# Properties predicted by machine learning for known or invented materials (not first-principles results)

β-Al0.75In0.5Ga0.75O3/β-Ga0.5Al1.5O3 interface, strained to β-Ga2O3 (010) / an ML model of a dielectric-dependent hybrid + spin-orbit coupling (remark: this method failed a lab check) / conduction-band offset (second layer minus the first layer): 1.52 eV
Ba0.5Pb0.5HfO3/SrZr0.75Ti0.25O3 on BiInO3(001) / an ML model of a dielectric-dependent hybrid + spin-orbit coupling (remark: this method failed a lab check) / conduction-band offset (second layer minus the first layer): -0.36 eV
β-Al1.25In0.5Ga0.25O3/β-Al0.25In0.25Ga1.5O3 on β-AlGaO3(−201) / an ML model of a dielectric-dependent hybrid + spin-orbit coupling (remark: this method failed a lab check) / conduction-band offset (second layer minus the first layer): -0.47 eV
Pb0.5Ca0.5ZrO3/SrZrO3 interface, strained to LaScO3 (001) / an ML model of a dielectric-dependent hybrid + spin-orbit coupling (remark: this method failed a lab check) / conduction-band offset (second layer minus the first layer): 0.04 eV
β-AlGa0.75In0.25O3/β-Al1.5In0.25Ga0.25O3 interface, strained to β-Al0.25Ga1.75O3 (−201) / an ML model of a dielectric-dependent hybrid + spin-orbit coupling (remark: this method failed a lab check) / conduction-band offset (second layer minus the first layer): 0.38 eV
PbHfO3/PbTiO3 interface, strained to NaNbO3 (001) / an ML model of a dielectric-dependent hybrid + spin-orbit coupling (remark: this method failed a lab check) / conduction-band offset (second layer minus the first layer): -0.37 eV
LaScO3/BaTiO3 interface, strained to La0.5Y0.5ScO3 (001) / an ML model of a dielectric-dependent hybrid + spin-orbit coupling (remark: this method failed a lab check) / conduction-band offset (second layer minus the first layer): -2.78 eV
LaY0.25Sc0.75O3/Pb0.5Ba0.5SnO3 interface, strained to BaSnO3 (001) / an ML model of a dielectric-dependent hybrid + spin-orbit coupling (remark: this method failed a lab check) / conduction-band offset (second layer minus the first layer): -3.33 eV
β-Al0.5In0.5GaO3/β-Al0.25In0.25Ga1.5O3 on β-Al0.25Ga1.75O3(001) / an ML model of a dielectric-dependent hybrid + spin-orbit coupling (remark: this method failed a lab check) / conduction-band offset (second layer minus the first layer): 0.07 eV
Y0.5La0.5AlO3/LaAlO3 interface, strained to SrTiO3 (001) / an ML model of a dielectric-dependent hybrid + spin-orbit coupling (remark: this method failed a lab check) / conduction-band offset (second layer minus the first layer): -1.14 eV
Bi0.5La0.5LuO3/BaZrO3 interface, strained to LaAl0.25Sc0.75O3 (001) / an ML model of a dielectric-dependent hybrid + spin-orbit coupling (remark: this method failed a lab check) / conduction-band offset (second layer minus the first layer): -0.02 eV
LaSc0.75Al0.25O3/KNbO3 interface, strained to KNbO3 (001) / an ML model of a dielectric-dependent hybrid + spin-orbit coupling (remark: this method failed a lab check) / conduction-band offset (second layer minus the first layer): -3.33 eV
Sr0.5Pb0.5Zr0.5Sn0.5O3/K0.5Na0.5SbO3 on PrScO3(001) / an ML model of a dielectric-dependent hybrid + spin-orbit coupling (remark: this method failed a lab check) / conduction-band offset (second layer minus the first layer): -3.35 eV
β-Ga1.75In0.25O3/β-Al0.25In0.25Ga1.5O3 interface, strained to β-Al1.5In0.5O3 (−201) / an ML model of a dielectric-dependent hybrid + spin-orbit coupling (remark: this method failed a lab check) / conduction-band offset (second layer minus the first layer): 0.15 eV
β-Ga1.5In0.5O3/β-AlGa0.75In0.25O3 interface, strained to β-Al1.25In0.5Ga0.25O3 (−201) / an ML model of a dielectric-dependent hybrid + spin-orbit coupling (remark: this method failed a lab check) / conduction-band offset (second layer minus the first layer): 0.73 eV
Ag0.5K0.5NbO3/Na0.5K0.5NbO3 interface, strained to PrScO3 (001) / an ML model of a dielectric-dependent hybrid + spin-orbit coupling (remark: this method failed a lab check) / conduction-band offset (second layer minus the first layer): 0.01 eV
β-Al0.5In0.25Ga1.25O3/β-In0.5Al1.5O3 interface, strained to β-Al1.25Ga0.75O3 (010) / an ML model of a dielectric-dependent hybrid + spin-orbit coupling (remark: this method failed a lab check) / conduction-band offset (second layer minus the first layer): 0.57 eV
SrTiO3/Sr0.5Pb0.5Hf0.75Sn0.25O3 on Ba0.5Sr0.5Sn0.25Ge0.75O3(001) / an ML model of a dielectric-dependent hybrid + spin-orbit coupling (remark: this method failed a lab check) / conduction-band offset (second layer minus the first layer): 1.21 eV
LaScO3/Pb0.5Sr0.5HfO3 interface, strained to SrSnO3 (001) / an ML model of a dielectric-dependent hybrid + spin-orbit coupling (remark: this method failed a lab check) / conduction-band offset (second layer minus the first layer): -1.27 eV
β-AlGa0.5In0.5O3/β-Ga1.5In0.5O3 interface, strained to β-Al0.75In0.5Ga0.75O3 (010) / an ML model of a dielectric-dependent hybrid + spin-orbit coupling (remark: this method failed a lab check) / conduction-band offset (second layer minus the first layer): -0.51 eV
Ca0.5Sr0.5TiO3/Ba0.5Sr0.5Zr0.25Hf0.75O3 interface, strained to Ba0.5Sr0.5Zr0.25Ge0.75O3 (001) / an ML model of a dielectric-dependent hybrid + spin-orbit coupling (remark: this method failed a lab check) / conduction-band offset (second layer minus the first layer): 1.64 eV
β-Al0.25In0.25Ga1.5O3/β-Ga0.5Al1.5O3 interface, strained to β-Al1.25Ga0.75O3 (001) / an ML model of a dielectric-dependent hybrid + spin-orbit coupling (remark: this method failed a lab check) / conduction-band offset (second layer minus the first layer): 1.47 eV
SrTiO3/Ba0.5Sr0.5Zr0.75Sn0.25O3 interface, strained to La0.5Y0.5Al0.25Lu0.75O3 (001) / an ML model of a dielectric-dependent hybrid + spin-orbit coupling (remark: this method failed a lab check) / conduction-band offset (second layer minus the first layer): 1.95 eV
β-Al1.5In0.5O3/β-Al0.75In0.5Ga0.75O3 on β-Al1.5Ga0.5O3(010) / an ML model of a dielectric-dependent hybrid + spin-orbit coupling (remark: this method failed a lab check) / conduction-band offset (second layer minus the first layer): -0.93 eV